Machine-learning estimates, not calculations

| Compound | Method | Remark | Ideal work of separation (W_sep) [J/m2] |
|---|---|---|---|
| P4/mmm MnIr(112) on R-3m CaCN2(01-12) | ML-predicted r2SCAN+rVV10 | this method failed a lab check: work of separation | 1.44 |
| Cmcm YSi(001) on Pm-3m VRh3(110) | ML-predicted r2SCAN+rVV10 | - | 4.11 |
| Pm-3m ScAl3(100) on Ibam SiS2(110) | ML-predicted r2SCAN+rVV10 | this method failed a lab check: work of separation | 0.47 |
| R-3m Ba2PCl(10-14) on I4/mmm Rb2HgO2(001) | ML-predicted r2SCAN+rVV10 | - | 0.39 |
| P-42_1c Pd4S(110) on P6_3/mmc LiO(11-20) | ML-predicted r2SCAN+rVV10 | this method failed a lab check: work of separation | 1.76 |
| Cmmm Ta5B6(010) on I-42d ZnSnSb2(100) | ML-predicted r2SCAN+rVV10 | this method failed a lab check: work of separation | 1.87 |
| P6/mmm ThNi2(10-10) on Pmn2_1 WTe2(001) | ML-predicted r2SCAN+rVV10 | - | 1.71 |
| Fddd TiGe2(001) on P21212 Pd7Se4(010) | ML-predicted r2SCAN+rVV10 | - | 2.56 |
| Fm-3m NbC(100) on R-3m NaRhO2(0001) | ML-predicted r2SCAN+rVV10 | this method failed a lab check: work of separation | 0.7 |
| P-62m CaAgP(10-10) on Pnma SnSe(100) | ML-predicted r2SCAN+rVV10 | - | 1.02 |
| Pnma SrSnO3(001) on Fm-3m LiF(100) | ML-predicted r2SCAN+rVV10 | - | 0.53 |
| R-3m RbLaO2(10-14) on I4/mmm Ca4Sb2O(001) | ML-predicted r2SCAN+rVV10 | - | 0.59 |